Predictions of a model fitted to DFT for materials that may not exist (not first-principles results).

| formula | space group | system | method | remark | result |
|---|---|---|---|---|---|
| Lu2Si2O7 | C2/m, No. 12 | substitutional Hf on the Lu site, in the growth that favours it most | ML-r²SCAN with HSE06 band edges | further charges may be stable | formation energy with Fermi level in mid gap -0.72 eV |
| Ga2Ba4O7 | P21/c, No. 14 | substitutional vanadium on the Ga site, in the growth that favours it most | ML-r²SCAN with HSE06 band edges | further charges may be stable | formation energy with Fermi level in mid gap -0.41 eV |
| Cr2AgRb3O8 | P-3m1, No. 164 | O self-interstitial, in the growth that favours it most | ML-r²SCAN with HSE06 band edges | further charges may be stable | formation energy with Fermi level in mid gap 1.96 eV |
| SnMnCu2Se2P2 | Fmm2, No. 42 | vacant Sn site, in the growth that favours it most | ML-r²SCAN with HSE06 band edges | further charges may be stable | formation energy with Fermi level in mid gap 2.28 eV |
| BeB2C2 | P63/mmc, No. 194 | vacant C site, in the growth that favours it most | ML-r²SCAN with HSE06 band edges | further charges may be stable | formation energy with Fermi level in mid gap 3.04 eV |
| Cd5Se4S | P3m1 | F on S's site | an ML model of the study of a defect (r²SCAN+rVV10, against HSE06's band edges) | further charges may be stable | defect's formation energy in mid-gap, under the growth that favours it 0.58 eV |
| K2CdGeTe3Se | Cm | interstitial Mg | an ML model of the study of a defect (r²SCAN+rVV10, against HSE06's band edges) | further charges may be stable | defect's formation energy in mid-gap, under the growth that favours it 1.85 eV |
| La3CuGeS7 | P63 | N on S's site, in the growth that favours it most | ML-r²SCAN with HSE06 band edges | further charges may be stable | formation energy with Fermi level in mid gap 2.22 eV |
| NaSi | C2/c, No. 15 | substitutional N on the Si site, in the growth that favours it most | ML-r²SCAN with HSE06 band edges | further charges may be stable | formation energy with Fermi level in mid gap 2.40 eV |
| As4S4 | C2/c, No. 15 | interstitial H | an ML model of the study of a defect (r²SCAN+rVV10, against HSE06's band edges) | further charges may be stable | defect's formation energy in mid-gap, under the growth that favours it 1.54 eV |
| Ca5Ga2Sb6 | Pbam | C on Sb's site, in the growth that favours it most | ML-r²SCAN+rVV10 with HSE06 band edges | further charges may be stable | formation energy with Fermi level in mid gap 3.11 eV |
| HfSrS3 | Pnma, No. 62 | substitutional F on the S site, in the growth that favours it most | ML-r²SCAN with HSE06 band edges | further charges may be stable | formation energy with Fermi level in mid gap -0.12 eV |